Estimated by a model fitted to DFT

formula  method  remark  work of separation W$_{sep}$ [J m⁻²]
film of cubic Sc$_{3}$InN(100) on tetragonal SmSF(001)  surrogate r2SCAN+rVV10  this method failed a lab check: work of separation  1.91
film of tetragonal Hf$_{3}$Te$_{2}$(001) on tetragonal TeO$_{2}$(100)  surrogate r2SCAN+rVV10  this method failed a lab check: work of separation  0.25
film of monoclinic SrGeO$_{3}$(11$\bar{1}$) on palmierite-type Sr$_{3}$V$_{2}$O$_{8}$(01$\bar{1}$2)  surrogate r2SCAN+rVV10  -  0.91
film of tetragonal Ta$_{2}$Ni(101) on orthorhombic PtGe$_{2}$(010)  surrogate r2SCAN+rVV10  -  4.01
film of fcc Cu(100) on C40 TaGe$_{2}$(0001)  surrogate r2SCAN+rVV10  -  3.25
film of hexagonal Nb$_{2}$AlC(0001) on hexagonal PbI$_{2}$(0001)  surrogate r2SCAN+rVV10  this method failed a lab check: work of separation  1.09
film of MoSi2-type TaNi$_{2}$(001) on tetragonal YB$_{4}$(001)  surrogate r2SCAN+rVV10  -  3.97
film of rhombohedral Sb(0001) on L12 Ni$_{3}$Si(111)  surrogate r2SCAN+rVV10  -  1.58
film of tetragonal Zr$_{2}$Ni(211) on cubic Fe(111)  surrogate r2SCAN+rVV10  -  4.7
film of TiSi$_{2}$(010) [Cmcm] on orthorhombic PtGe(001)  surrogate r2SCAN+rVV10  -  2.68
film of cubic YIr$_{2}$(110) on orthorhombic SrRuO$_{3}$(100)  surrogate r2SCAN+rVV10  -  3.34
film of tetragonal RbAgO(101) on tetragonal Ba$_{3}$SiO$_{5}$(110)  surrogate r2SCAN+rVV10  -  1.27
Fm-3m Pd(111) on Cmcm YSi(001)  surrogate r2SCAN+rVV10  -  3.72
film of hexagonal Mg(0001) on trigonal Ta$_{2}$C(0001)  surrogate r2SCAN+rVV10  -  3.37
P63/mcm Nb5N6(10-12) on P4/mbm Hf3Si2(110)  surrogate r2SCAN+rVV10  -  3.88
film of orthorhombic Y$_{4}$C$_{5}$(010) on cubic ErNiSb(110)  surrogate r2SCAN+rVV10  this method failed a lab check: work of separation  2.36
film of tetragonal CuAu(110) on orthorhombic SrSn(001)  surrogate r2SCAN+rVV10  -  1.8
film of orthorhombic SrCaGe(100) on rhombohedral KNdTe$_{2}$(10$\bar{1}$4)  surrogate r2SCAN+rVV10  -  0.71
P4/mmm TaRu(101) on P6/mmm ScB2(0001)  surrogate r2SCAN+rVV10  -  5.75
film of hexagonal perovskite Ba$_{5}$Nb$_{4}$O$_{15}$(0001) on tetragonal LaOBr(001)  surrogate r2SCAN+rVV10  -  0.29
film of orthorhombic Zr$_{2}$Se(010) on α-Pa(101)  surrogate r2SCAN+rVV10  -  3
film of hexagonal Ti(10$\bar{1}$0) on tetragonal InGaAs$_{2}$(100) [zincblende (110)]  surrogate r2SCAN+rVV10  this method failed a lab check: work of separation  2.91
P2/c ScTaO4(010) on Pnma AlO2H(100)  surrogate r2SCAN+rVV10  -  0.56
Pnma Ni2Si(100) on I-42d SiO2(110)  surrogate r2SCAN+rVV10  this method failed a lab check: work of separation  1.75
Fm-3m Ag(111) on P-31c Ti3O(0001)  surrogate r2SCAN+rVV10  -  3.55
film of cubic CoAl$_{2}$O$_{4}$(100) on monoclinic Pb$_{2}$O$_{3}$(10$\bar{1}$)  surrogate r2SCAN+rVV10  -  1.44
film of cubic Sc$_{3}$InN(110) on hexagonal Cr$_{2}$AlC(10$\bar{1}$0)  surrogate r2SCAN+rVV10  -  2.26
P63/mmc NiSb(10-10) on I4/mmm BaO2(001)  surrogate r2SCAN+rVV10  this method failed a lab check: work of separation  0.38
film of cubic SrTl(111) on cubic SrF$_{2}$(110)  surrogate r2SCAN+rVV10  this method failed a lab check: work of separation  0.62
P42/mnm RuO2(100) on P31c Si3N4(10-10)  surrogate r2SCAN+rVV10  this method failed a lab check: work of separation  4.99
film of kagome CoSn(20$\bar{2}$1) on tetragonal CoPt(100)  surrogate r2SCAN+rVV10  -  3.21
film of cubic BaSe(100) on orthorhombic Ca$_{2}$Ge(100)  surrogate r2SCAN+rVV10  -  0.89